Approximate values from a learned model for materials that may not exist (not calculations)

Fm-3m VN(100) on top of I-42d ZnGeP2(110) | ML-r2SCAN+rVV10 with HSE06 band edges (remark: this method failed a lab check) | barrier height Φ_Bn 1.18 eV
Pm-3m TbZn(110) on top of Pnma BiF3(100) | ML-r2SCAN+rVV10 with HSE06 band edges (remark: this method failed a lab check; 4f levels left out) | barrier height Φ_Bn 1.40 eV
Pm-3m SrMg(100) on F-43m ErNiSb(100) | ML-r2SCAN+rVV10 with HSE06 band edges (remark: this method failed a lab check; 4f levels left out) | barrier height Φ_Bn 0.17 eV
I4_1/amd Mo2N(001) on top of P-4m2 CdZnTe2(001) [zincblende (100)] | ML-r2SCAN+rVV10 with HSE06 band edges (remark: this method failed a lab check) | barrier height Φ_Bn 0.58 eV
Fd-3m LiZn(111) on top of I4/mmm Ba2PbO4(001) | ML-r2SCAN+rVV10 with HSE06 band edges (remark: this method failed a lab check) | barrier height Φ_Bn -0.10 eV
P4/mmm FePt(001) on top of I222 Ag2BaSnSe4(001) | ML-r2SCAN+rVV10 with HSE06 band edges (remark: this method failed a lab check) | barrier height Φ_Bn 0.82 eV
Fm-3m Ca(100) on top of Pbcn Rh2O3(100) | ML-r2SCAN+rVV10 with HSE06 band edges (remark: this method failed a lab check) | barrier height Φ_Bn 0.98 eV
Pm-3m YPd3(111) on top of P-4m2 InGaP2(112) [zincblende (110)] | ML-r2SCAN+rVV10 with HSE06 band edges (remark: this method failed a lab check) | barrier height Φ_Bn 0.91 eV
P6_3/mmc Ti2AlN(0001) on top of R-3m Ge4As2Te7(0001) | ML-r2SCAN+rVV10 with HSE06 band edges (remark: this method failed a lab check) | barrier height Φ_Bn -0.04 eV
Fm-3m Pt(111) on top of Cmc2_1 Si2N2O(110) | ML-r2SCAN+rVV10 with HSE06 band edges (remark: this method failed a lab check) | barrier height Φ_Bn 4.58 eV
P4/mmm TiAl(110) on top of P-4m2 AlInP2(112) [zincblende (110)] | ML-r2SCAN+rVV10 with HSE06 band edges (remark: this method failed a lab check) | barrier height Φ_Bn 0.89 eV
Pm-3m YZn(100) on P4/nmm LaOF(001) | ML-r2SCAN+rVV10 with HSE06 band edges (remark: this method failed a lab check) | barrier height Φ_Bn 2.15 eV
Pnma Co2Si(101) on top of Fm-3m HfS2(111) | ML-r2SCAN+rVV10 with HSE06 band edges (remark: this method failed a lab check) | barrier height Φ_Bn 0.17 eV
Fm-3m InTe(111) on Fd-3m Si(100), fit 3 | ML-r2SCAN+rVV10 with HSE06 band edges (remark: this method failed a lab check) | barrier height Φ_Bn 0.60 eV
Pnma SrRuO3(100) on top of Pbca PdSe2(001) | ML-r2SCAN+rVV10 with HSE06 band edges (remark: this method failed a lab check) | barrier height Φ_Bn 0.25 eV
R-3m PtTe(0001) on top of P2_1/m Zn3Mo2O9(001) | ML-r2SCAN+rVV10 with HSE06 band edges (remark: this method failed a lab check) | barrier height Φ_Bn 2.06 eV
Pnnm Pd2B(010) on top of R-3m CuGaO2(01-12) | ML-r2SCAN+rVV10 with HSE06 band edges (remark: this method failed a lab check) | barrier height Φ_Bn 0.99 eV
Pm-3m TmIn3(100) on top of R-3m RbErO2(10-14) | ML-r2SCAN+rVV10 with HSE06 band edges (remark: this method failed a lab check; 4f levels left out) | barrier height Φ_Bn 0.90 eV
Pm-3m Ti3AlC(100) on top of Fddd Ag2SeO4(001) | ML-r2SCAN+rVV10 with HSE06 band edges (remark: this method failed a lab check) | barrier height Φ_Bn 0.13 eV
Pm-3m TmMg(110) on top of R-3m Bi2Se3(0001) | ML-r2SCAN+rVV10 with HSE06 band edges (remark: this method failed a lab check; 4f levels left out) | barrier height Φ_Bn -0.59 eV
R-3m Sb(0001) on top of Pm-3m SrZrO3(100) | ML-r2SCAN+rVV10 with HSE06 band edges (remark: this method failed a lab check) | barrier height Φ_Bn 2.96 eV
P-6m2 MoP(10-11) on top of R3m InGaZnO4(11-20) | ML-r2SCAN+rVV10 with HSE06 band edges (remark: this method failed a lab check) | barrier height Φ_Bn 0.12 eV
R32 Ni3Se2(10-11) on top of Cmcm InPO4(011) | ML-r2SCAN+rVV10 with HSE06 band edges (remark: this method failed a lab check) | barrier height Φ_Bn 1.37 eV
Fm-3m Ag(111) on top of Pc Cu2BeGeS4(010) | ML-r2SCAN+rVV10 with HSE06 band edges (remark: this method failed a lab check) | barrier height Φ_Bn 1.12 eV
P-3m1 Zr5Te6(10-10) on top of P2_1/c Ba2Bi2O5(100) | ML-r2SCAN+rVV10 with HSE06 band edges (remark: this method failed a lab check) | barrier height Φ_Bn 0.29 eV
P6/mmm CoSn(0001) on top of P6_3/mmc BaNiO3(11-20) | ML-r2SCAN+rVV10 with HSE06 band edges (remark: this method failed a lab check) | barrier height Φ_Bn 0.50 eV
P-6m2 WN(10-12) on Ama2 Sr2GeSe4(100) | ML-r2SCAN+rVV10 with HSE06 band edges (remark: this method failed a lab check) | barrier height Φ_Bn 0.66 eV
P63/mmc Ta4AlC3(0001) on F-43m NbFeSb(110) | ML-r2SCAN+rVV10 with HSE06 band edges (remark: this method failed a lab check) | barrier height Φ_Bn 0.39 eV
Fm-3m Pt(111) on top of Fm-3m K2Se(111) | ML-r2SCAN+rVV10 with HSE06 band edges (remark: this method failed a lab check) | barrier height Φ_Bn 1.00 eV
P6_3/mmc Lu(10-11) on top of I4/mmm La2O2Te(101) | ML-r2SCAN+rVV10 with HSE06 band edges (remark: this method failed a lab check) | barrier height Φ_Bn 0.49 eV
I4/mmm WSi2(001) on I-42d AgGaSe2(110) | ML-r2SCAN+rVV10 with HSE06 band edges (remark: this method failed a lab check) | barrier height Φ_Bn 0.21 eV
P6_3/mmc Mg(10-10) on top of Amm2 BaTiO3(100) | ML-r2SCAN+rVV10 with HSE06 band edges (remark: this method failed a lab check) | barrier height Φ_Bn 0.16 eV